Estimates, from a fitted model

# ML-estimated energy of formation [eV atom⁻¹]; ML-estimated bulk modulus [GPa]; ML-estimated melting temperature T_m [kelvin]
PtGe₄, -0.22 117 914
Sb₀.₀₅Ti₀.₉₅S₂, -1.40 44.6 1406
HoN2, -1.14 172 1984
Pd3Tl7, -0.19 60 675
Ir7Pd, 0.02 323 2379
PdPt₇, 0.00 277 1919
Ta₀.₁Nb₀.₉B₂, -0.74 300 3267
Fe3N2, -0.16 194 1522
Er₃Ag₂F₁₁, -3.51 90 1172
ScPt2, -1.01 200 2149
SiMg3H2, -0.21 50.0 1060
GdTiPd₂, -0.70 109 1515
MgAg₈SO₈, -0.84 77 999
Ni₂Sb, -0.23 149 1368
Cl₂O₅, -0.03 10.7 240
K4I2O, -1.54 16.3 845
P₃W₂, -0.45 223 1878
Ag₂Te₂O₇, -0.84 90 946
Au₂S₃, 0.00 30.5 761
Ti₀.₆Ba₀.₄Te₂, -1.00 31.3 1270
HfAl₀.₇₄Zn₂.₂₆, -0.37 108 1399
Mg₆Zr₂Hg₆Te₉S₇, -0.84 35.9 1155
Ta₄Zn, -0.04 185 2132
KBeCuSb₂F₁₅, -2.57 18.4 651
AuI3, -0.06 13.0 504
Hf₅Sb₃, -0.68 114 2153
Mo₃Ru, 0.03 280 2168
CaY2I2Cl6, -2.37 18.2 909
SmTiNbO₆, -3.35 145 1996
BiFS, -1.30 47.4 936
LaAl₈Cu₄, -0.31 104 1356
Na₃Zn₂SbO₆, -1.87 103 1557